Machine-learning estimates, not calculations

When cubic scandium trialuminide (111) deposited on rhombohedral sodium bismuthate (0001) is calculated with ML-estimated r²SCAN+rVV10 (remark: this method failed a lab check: work of separation), the work of separation is 6.2 J/m². When tetragonal lanthanum oxyfluoride (101) deposited on cubic aluminum phosphide (110) is calculated with ML-estimated r²SCAN+rVV10, the work of separation is 1.1 J/m². We ran ML-estimated r²SCAN+rVV10 on cubic copper niobium sulfide (110) deposited on orthorhombic yttrium fluoride (010) and found that its work of separation is 0.5 J/m². When cubic ScPdSb(110) deposited on rhombohedral RbLaS₂(101̄4) is calculated with ML-estimated r²SCAN+rVV10, the work of separation is 0.9 J/m². When Im-3m Na(110) on Fm-3m CdO(100) is calculated with ML-estimated r²SCAN+rVV10 (remark: this method failed a lab check: work of separation), the work of separation is 1 J/m². When Ce(111) on C-ended Ti3AlC(111) (antiperovskite structure) is calculated with ML-estimated r²SCAN+rVV10 (remark: this method has passed no lab check, and failed one on pairs that react), the work of separation is 3.5 J/m². We ran ML-estimated r²SCAN+rVV10 on Im-3m Ta(111) on Fd-3m HfMo2(111) and found that its work of separation is 5.5 J/m². We ran ML-estimated r²SCAN+rVV10 on F-43m GaP(110) on Cmcm Ca3VN3(001) and found that its work of separation is 1.4 J/m². When orthorhombic Ir₂Si(001) deposited on fcc palladium(100) is calculated with ML-estimated r²SCAN+rVV10, the work of separation is 3.7 J/m². When the interface between rhodium(001) and V-terminated A15-structured trivanadium silicide (001) is calculated with ML-estimated r²SCAN+rVV10 (remark: this method has passed no lab check, and failed one on pairs that react), the work of separation is 5.8 J/m². When P63/mmc Zr(0001) on P63/mmc BaAgP(11-20) is calculated with ML-estimated r²SCAN+rVV10 (remark: this method failed a lab check: work of separation), the work of separation is 2.2 J/m². We ran ML-estimated r²SCAN+rVV10 on the interface between yttrium(0001) and indium oxide (011̄2) (corundum type) (remark: this method failed a lab check: a work of adhesion's change between two substrates) and found that its work of separation is 5.3 J/m². We ran ML-estimated r²SCAN+rVV10 on the interface between gold(001) and C40-structured tantalum disilicide (0001) (remark: this method has passed no lab check, and failed one on pairs that react) and found that its work of separation is 3 J/m². We ran ML-estimated r²SCAN+rVV10 on tetragonal copper dialuminide (110) deposited on rock-salt terbium arsenide (100) and found that its work of separation is 1.4 J/m². We ran ML-estimated r²SCAN+rVV10 on NaTl-type LiGa(100) deposited on anti-ThCr2Si2-type Gd₂BiO₂(001) and found that its work of separation is 1.6 J/m². We ran ML-estimated r²SCAN+rVV10 on Pnma Ca3AsN(100) on P213 RuSi(110) and found that its work of separation is 2.1 J/m². We ran ML-estimated r²SCAN+rVV10 on orthorhombic copper germanium telluride (010) deposited on cubic zirconium oxysulfide (100) (remark: this method failed a lab check: work of separation) and found that its work of separation is 0.8 J/m². When tetragonal diiron boride (211) deposited on rhombohedral diyttrium carbide (101̄4) is calculated with ML-estimated r²SCAN+rVV10, the work of separation is 3.1 J/m². We ran ML-estimated r²SCAN+rVV10 on face-centered cubic nickel(111) deposited on monoclinic niobium ditelluride (201̄) and found that its work of separation is 1.6 J/m². When P63/mmc Ru2B3(10-11) on Im-3m Ta(110) is calculated with ML-estimated r²SCAN+rVV10, the work of separation is 5.9 J/m². When rhombohedral lanthanum aluminate (101̄1) deposited on hexagonal beryllium oxide (0001)A is calculated with ML-estimated r²SCAN+rVV10, the work of separation is 3.3 J/m². When hexagonal chromium disilicide (101̄0) deposited on B1 sodium iodide (100) is calculated with ML-estimated r²SCAN+rVV10, the work of separation is 0.7 J/m². We ran ML-estimated r²SCAN+rVV10 on P63/mmc TaS2(0001) on Pmc21 ScAlN2(100) [wurtzite (11-20)] (remark: this method failed a lab check: work of separation) and found that its work of separation is 1 J/m². When Rh(111) on LiYF4(112) (scheelite structure) is calculated with ML-estimated r²SCAN+rVV10 (remark: this method failed a lab check: a work of adhesion's change between two substrates), the work of separation is 0.6 J/m². We ran ML-estimated r²SCAN+rVV10 on Fm-3m ThN(100) on P63/mmc Na3As(0001) (remark: this method failed a lab check: work of separation) and found that its work of separation is 0.6 J/m². When bcc niobium(110) deposited on orthorhombic Ru₂Si(001) is calculated with ML-estimated r²SCAN+rVV10, the work of separation is 4.9 J/m². We ran ML-estimated r²SCAN+rVV10 on half-Heusler yttrium platinum antimonide (110) deposited on perovskite calcium stannate (100) and found that its work of separation is 1.6 J/m². We ran ML-estimated r²SCAN+rVV10 on NaCl-type holmium arsenide (100) deposited on cubic FeCo(110) and found that its work of separation is 2.4 J/m². We ran ML-estimated r²SCAN+rVV10 on hexagonal zirconium(0001) deposited on cubic carbon(111) (remark: this method failed a lab check: work of separation) and found that its work of separation is 5.8 J/m². We ran ML-estimated r²SCAN+rVV10 on P63/mmc Pt2Si3(0001) on P63/mmc Hf(0001) and found that its work of separation is 4 J/m². We ran ML-estimated r²SCAN+rVV10 on cubic thorium mononitride (100) deposited on cubic iron(110) and found that its work of separation is 2.7 J/m². When γ′-Cu₃Al(001) deposited on cubic MgAu(110) is calculated with ML-estimated r²SCAN+rVV10, the work of separation is 2.3 J/m².